Surrogate-model predictions

MAX-phase Zr2InN(0001) covered by cubic ScSb(100); ML-r2SCAN+rVV10; work of separation 2.8 J/m²